| Compound | Space group | System | Functional | Remark | Result |
|---|---|---|---|---|---|
| O-terminated diamond(111) covered by Nb3Sn | - | - | ML-r²SCAN | - | energy per unit interface area -4.58 J/m^2 |
| amorphous Si0.64W0.36O0.9N0.97 | - | - | ML-r²SCAN+rVV10 | a learned potential made the glass | Young's modulus E 135 GPa |
| cubic NbGeTe3 | Fd-3m | - | ML-HSE | - | E_form -0.29 eV atom⁻¹ |
| orthorhombic Zn9In4Te11(100) surface | Pmm2 | - | ML-r²SCAN+rVV10 | - | surface formation energy 0.42 J/m^2 |
| monoclinic Cs6Sr2Pb2Br7Cl7(110) surface | C2/m | - | ML-r²SCAN | - | surface formation energy 0.17 J/m^2 |
| amorphous Be0.6Zr0.4O1.4/GaAs gate stack | - | - | ML-r²SCAN with hybrid band edges | a learned potential made the glass; this method failed a lab check | conduction-edge offset (barrier for electrons) 2.15 eV |
| V4AlP | P4/mcc | - | ML-r²SCAN | - | K_0 171 GPa |
| cubic AcCrO3 | Pm-3m | - | ML-r²SCAN+U | - | E_form -3.22 eV atom⁻¹ |
| amorphous Al59Ti29Si12 oxide | - | - | ML-r²SCAN | a learned potential made the glass | static k value 11.7 |
| amorphous (Ta2O5)0.379(MgO)0.621 | - | - | ML-r²SCAN with HSE06's shift | a learned potential made the glass; this method failed a lab check | estimated Tauc gap 4.93 eV |
| hexagonal Al3FePb14O20 | P6_3/mmc | - | ML-r²SCAN+U | - | E_form -1.69 eV atom⁻¹ |
| Nb3Hf electrode on amorphous SiO2 | - | - | ML-r²SCAN | a learned potential made the glass | rigid work of separation 2.64 J/m^2 |
| rhombohedral NiTiO3(0001)/hexagonal Al5C3N(0001) | - | - | ML-r²SCAN+rVV10 with HSE06 band edges | - | VBO (film − the substrate) -1.82 eV |
| monoclinic MoO2(10-1)/TiO2(112) (I4_1/amd) interface | - | - | ML-r²SCAN+rVV10 with HSE06 band edges | this method failed a lab check | n-SBH 0.55 eV |
| monoclinic YSnF7 | P2_1 | Va_Y | ML-HSE | further charges may be stable | (0/−) thermodynamic transition level above the valence band edge 2.42 eV |
| orthorhombic Ni3B(011) on a trigonal Mg3Nb6O11(11-20) substrate | - | - | ML-r²SCAN+rVV10 | this method failed a lab check | work of interfacial separation 2.60 J/m^2 |